Task: estimate the ML-HSE result for Al₂TeO₆ (Pnma).
Answer: high-frequency dielectric constant 3.34

Task: estimate the ML-r²SCAN result for Y₄ScAlAu₂O₁₂ (P-1).
Answer: high-frequency dielectric constant 4.96

Q: What does ML-HSE give for Zn₄As₂Se (C2)?
A: The high-frequency dielectric constant is 10.5.

Q: What does ML-PBE0 give for HfGeO₄ (P6₄22)?
A: The high-frequency dielectric constant is 2.92.

Task: estimate the ML-r²SCAN result for La₄Ta₃NbO₁₆ (P-1).
Answer: optical dielectric constant calculated with r2SCAN 4.44

Task: estimate the ML-r²SCAN result for TaNiIn (F-43m).
Answer: high-frequency dielectric constant 25.1

Task: estimate the ML-r2SCAN and r2SCAN+rVV10 result for Sr(SGeN)₂·2H₂O (Pnma).
Answer: high-frequency dielectric constant 3.60

Q: What does ML-HSE give for Ba₂VO₄Cl (Pbcm)?
A: The high-frequency dielectric constant is 3.14.

Task: estimate the ML-HSE result for CeAsO₃ (P2₁/c).
Answer: high-frequency dielectric constant 3.95

Task: estimate the ML-r²SCAN result for Rb2LaReN4 (I-42m).
Answer: high-frequency dielectric constant 4.74

Q: What does ML-HSE give for KLaTi₄Bi₄O₁₆ (Fm-3m)?
A: The high-frequency dielectric constant is 6.01.

Q: What does ML-HSE give for Sr4Ga6O12S (I-43m)?
A: The high-frequency dielectric constant is 2.84.

Task: estimate the ML-HSE result for RaCa₃Ti₄O₁₂ (P4/mmm).
Answer: high-frequency dielectric constant 5.10

Q: What does ML-r²SCAN give for In₂P₃N₇ (C2)?
A: The optical dielectric constant calculated with r2SCAN is 5.30.

Task: estimate the ML-HSE result for Li₂ScHfN₃ (P2₁/m).
Answer: high-frequency dielectric constant 6.79

Task: estimate the ML-HSE result for SrFeO₂Br (C2/m).
Answer: high-frequency dielectric constant 3.63

Q: What does ML-HSE give for K₄Rb₂Cu₆Si₂B₇P₁₁ (P-1)?
A: The high-frequency dielectric constant is 5.74.

Q: What does ML-r2SCAN and HSE06 give for La3NiBS7 (R-3c)?
A: The high-frequency dielectric constant is 6.39.

Q: What does ML-r²SCAN give for Fr₉Li₈TiF₂₁ (Pmc2₁)?
A: The high-frequency dielectric constant is 2.33.

Task: estimate the ML-r²SCAN result for Y₈MnSc₂₃O₄₈ (P3m1).
Answer: optical dielectric constant calculated with r2SCAN 4.25

Q: What does ML-r²SCAN give for Sr2Ag3US6 (C2/m)?
A: The optical dielectric constant calculated with r2SCAN is 6.85.

Task: estimate the ML-r²SCAN result for Tl₂PbF₄ (Fd-3m).
Answer: optical dielectric constant calculated with r2SCAN 3.43

Q: What does ML-r²SCAN give for Y₃Sc₂InS₉ (P-1)?
A: The optical dielectric constant calculated with r2SCAN is 6.52.

Task: estimate the ML-r²SCAN result for Mg₆Al₃Ag₃S₈O₄ (I-42m).
Answer: high-frequency dielectric constant 4.24